Estimated by a model fitted to DFT

| Compound | Method | Remark | W<sub>sep</sub> [J/m2] |
|---|---|---|---|
| Pa-3 PdSb2(110) on Pm-3m HoTl(110) | ML-r²SCAN+rVV10 | - | 2.31 |
| Pt<sub>2</sub>Si(100) (I4/mmm)/Al(111) (Fm-3m) | ML-r²SCAN+rVV10 | - | 3.04 |
| Fm-3m Pt(100) on I4/mcm Cr5B3(001) | ML-r²SCAN+rVV10 | - | 6.48 |
| V<sub>8</sub>N(110) (P4<sub>2</sub>/mnm)/SrS<sub>2</sub>(001) (I4/mcm) | ML-r²SCAN+rVV10 | this method failed a lab check: work of separation | 3.68 |
| Y<sub>2</sub>BiO<sub>2</sub>(001) (I4/mmm)/BaTiO<sub>3</sub>(100) (P4mm) | ML-r²SCAN+rVV10 | this method failed a lab check: work of separation | 2.79 |
| AuZn(100) (Pm-3m)/NbN(10-10) (P-6m2) | ML-r²SCAN+rVV10 | - | 1.92 |
| Sc<sub>5</sub>Si<sub>3</sub>(10-10) (P6<sub>3</sub>/mcm)/CoAl(110) (Pm-3m) | ML-r²SCAN+rVV10 | - | 3.68 |
| Pd<sub>7</sub>Se<sub>4</sub>(010) (P2<sub>1</sub>2<sub>1</sub>2)/Nb<sub>3</sub>Si<sub>2</sub>(100) (P4/mbm) | ML-r²SCAN+rVV10 | - | 3.83 |
| YCu<sub>5</sub>(11-21) (P6/mmm)/Re(10-11) (P6<sub>3</sub>/mmc) | ML-r²SCAN+rVV10 | - | 3.91 |
| scheelite-structured CaMoO<sub>4</sub>(112)/Cu(111) interface | ML-r²SCAN+rVV10 | this method failed a lab check: a work of adhesion's change between two substrates | 0.7 |
| CoSn<sub>2</sub>(100) (I4/mcm)/ScPd<sub>3</sub>(111) (Pm-3m) | ML-r²SCAN+rVV10 | - | 2.37 |
| ScRh<sub>3</sub>(110) (Pm-3m)/V<sub>2</sub>MoO<sub>8</sub>(010) (Cmm2) | ML-r²SCAN+rVV10 | this method failed a lab check: work of separation | 2.94 |